Surrogate-model predictions

kesterite-type Cu$_{2}$ZnGeTe$_{4}$(001) with a tetragonal BaNb$_{4}$O$_{6}$(001) overlayer by ML-r2SCAN+rVV10 (remark: this method failed a lab check: work of separation) → separation work 1.29 J/m²
cubic ZnS(110) with a monoclinic LuNbO$_{4}$(010) overlayer by ML-r2SCAN+rVV10 → separation work 0.54 J/m²
rutile-type IrO$_{2}$(110) with a hexagonal NiSb(10$\bar{1}$0) overlayer by ML-r2SCAN+rVV10 → separation work 1.46 J/m²
rhombohedral double perovskite Ba$_{2}$BiSbO$_{6}$(11$\bar{2}$0) with a cubic AuZn(110) overlayer by ML-r2SCAN+rVV10 (remark: this method failed a lab check: work of separation) → separation work 1.14 J/m²
Pm-3m NdZn(110) on I41/amd Sn(110) by ML-r2SCAN+rVV10 → separation work 1.91 J/m²
P63/mmc Zn(0001) on Fm-3m NbN(100) by ML-r2SCAN+rVV10 → separation work 1.25 J/m²
tetragonal Mo$_{2}$B(001) with a face-centered cubic Au(110) overlayer by ML-r2SCAN+rVV10 → separation work 3.56 J/m²
P63/mcm Zr5Ge3(10-10) on Fd-3m Si(111) by ML-r2SCAN+rVV10 (remark: this method failed a lab check: work of separation) → separation work 3.46 J/m²
tetragonal AgInS$_{2}$(101) with a cubic TiC(100) overlayer by ML-r2SCAN+rVV10 (remark: this method failed a lab check: work of separation) → separation work 0.88 J/m²
I4/m Ti5Se4(100) on F-43m BeS(110) by ML-r2SCAN+rVV10 (remark: this method failed a lab check: work of separation) → separation work 0.84 J/m²
Pm-3m Pd3Sn(110) on Pnma SrZnO2(100) by ML-r2SCAN+rVV10 (remark: this method failed a lab check: work of separation) → separation work 1.01 J/m²
cubic LaPt$_{2}$(111) with a cubic YH$_{2}$(111) overlayer by ML-r2SCAN+rVV10 → separation work 1.88 J/m²
Pnma Cr3C2(101) on I4/mmm KrF2(112) by ML-r2SCAN+rVV10 (remark: this method failed a lab check: work of separation) → separation work 3.98 J/m²
Cu(111) on top of anti-rutile-structured Ti$_{2}$N(110) by ML-r2SCAN+rVV10 (remark: this method has passed no lab check, and failed one on pairs that react) → ideal work of separation (W$_{sep}$) 3.04 J/m²
Pnma Pt2Ge3(100) on I41/amd HfSiO4(100) by ML-r2SCAN+rVV10 (remark: this method failed a lab check: work of separation) → separation work 0.9 J/m²
orthorhombic LaLuO$_{3}$(001) with a γ-Mg$_{2}$GeO$_{4}$(110) overlayer by ML-r2SCAN+rVV10 → separation work 2.83 J/m²
face-centered cubic Pb(100) with a tetragonal NbP(001) overlayer by ML-r2SCAN+rVV10 → separation work 2.32 J/m²
cubic ThN(100) with a tetragonal Pd$_{4}$S(001) overlayer by ML-r2SCAN+rVV10 → separation work 3.92 J/m²
orthorhombic Sr$_{3}$GeO(100) with a cubic LaNi$_{2}$(110) overlayer by ML-r2SCAN+rVV10 (remark: this method failed a lab check: work of separation) → separation work 1.53 J/m²
hexagonal Ti(10$\bar{1}$0) with a hexagonal MoP(10$\bar{1}$0) overlayer by ML-r2SCAN+rVV10 → separation work 4.67 J/m²
cubic LaRu$_{2}$(100) with a tetragonal Mn$_{3}$Ga(001) overlayer by ML-r2SCAN+rVV10 → separation work 3.58 J/m²
trigonal Nd$_{2}$O$_{2}$Se(0001) with a trigonal Ta$_{2}$C(0001) overlayer by ML-r2SCAN+rVV10 (remark: this method failed a lab check: work of separation) → separation work 2.11 J/m²
rhombohedral Bi(0001) with a 3C-Ag(111) overlayer by ML-r2SCAN+rVV10 → separation work 0.97 J/m²
tetragonal TiAl$_{3}$(112) with an orthorhombic HfSi$_{2}$(010) overlayer by ML-r2SCAN+rVV10 → separation work 3.61 J/m²
tetragonal PbTiO$_{3}$(100) with a cubic TlBr(110) overlayer by ML-r2SCAN+rVV10 → separation work 0.68 J/m²
rhombohedral NiCl$_{2}$(0001) with a hexagonal LaGa$_{2}$(10$\bar{1}$1) overlayer by ML-r2SCAN+rVV10 (remark: this method failed a lab check: work of separation) → separation work 0.36 J/m²
tetragonal MnO$_{2}$(100) with a rhombohedral Sb(0001) overlayer by ML-r2SCAN+rVV10 (remark: this method failed a lab check: work of separation) → separation work 0.9 J/m²
hexagonal LaSeF(10$\bar{1}$0) with a trigonal Ag$_{2}$F(10$\bar{1}$0) overlayer by ML-r2SCAN+rVV10 (remark: this method failed a lab check: work of separation) → separation work 1.02 J/m²
Fm-3m Ir(110) on I4/m Zr5Te4(110) by ML-r2SCAN+rVV10 → separation work 3.06 J/m²
face-centered cubic Pt(111) with a hexagonal C(0001) overlayer by ML-r2SCAN+rVV10 → separation work 0.66 J/m²
P63/mmc Ru(10-11) on P4/nmm BaHI(001) by ML-r2SCAN+rVV10 (remark: this method failed a lab check: work of separation) → separation work 0.9 J/m²
rhombohedral MgPSe$_{3}$(0001) with a hexagonal Na$_{3}$Sb(0001) overlayer by ML-r2SCAN+rVV10 → separation work 0.35 J/m²